Estimates, from a fitted model

# ML-estimated band gap [electron volts]; ML-estimated formation enthalpy [eV/atom]; ML-estimated Debye temperature Θ_D [K]; ML-estimated bulk modulus [gigapascals]
Mn₃Fe₀.₆As₁.₄O₆ = 3.06 -1.8 400 95
VRh₂S₈ = 0.99 -0.59 310 47.5
Fe₀.₁Mn₀.₉S = 2.40 -0.9 310 61
Sr₂AgF₅ = 5.46 -3.4 300 66
Al₀.₅₁Ga₁.₄₉O₃ = 5.37 -2.6 610 189
Mg₀.₉₇Ga₁.₉₈O₃Cl = 4.72 -2.3 430 90
Sr₂As₂Se₅ (P2₁, monoclinic) = 1.52 -1.1 210 32.0
Cu₀.₈₆Fe₀.₁₄O (C2/c, monoclinic) = 1.87 -0.9 360 136
Ba0.18Sr2Ni0.82TeO6 = 3.79 -2.3 390 134
Si₀.₁₆Ge₀.₈₄ = 0.88 -0.03 390 78
iron sesquisulfide = 0.82 -0.54 380 62
Ca₂Mg₀.₀₃Cd₀.₉₇TeO₆ = 3.94 -2.3 440 135
AgF₀.₈Cl₀.₂ (Fm-3m, cubic) = 2.83 -1.0 170 61
RuPO = 1.51 -1.3 630 218
ZnIn₀.₈Al₀.₂GaTe₄ = 1.59 -0.49 200 34.0
NbGeS4 = 1.41 -0.78 270 37.9
Ba₃FeMoO₇ = 1.21 -2.7 330 97
Pb₀.₂Sn₀.₈S = 1.09 -0.50 210 36.5
SbIO = 2.27 -0.9 160 25.8
Ag3YTe3 = 0.63 -0.64 170 44.5
Ni₀.₅Dy₀.₅P₃ = 0.63 -0.62 450 104
Sn₂SbO₀.₂S₁.₈I₃ = 1.59 -0.44 140 19.5
CuP₂S₉ = 2.01 -0.22 220 15.1
KAg5(PSe4)2 = 1.84 -0.31 160 34.7